(Ta₂O₅)₀.₆₁(Nb₂O₅)₀.₂₆(La₂O₃)₀.₁₃ glass by ML-r2SCAN+rVV10 (remark: a learned potential made the glass) -> formation energy per atom -3.09 eV/atom
BeTe [F-43m], (110) surface, from the bulk band edges by ML-DFT-HSE06 -> ionization potential 5.67 eV